Estimated by a model fitted to DFT

* 4H-SiC, Pt occupying one C site immediately neighbouring the Cl_C substitutional defect: estimated HSE06 fixed-charge binding energy (q = +3) 0.53 eV
* polar orthorhombic HfO2, first-neighbour pair formed by an extra O atom between lattice sites and the La-on-Hf substitution: surrogate HSE06 binding energy at E_F = the conduction band's bottom 0.37 eV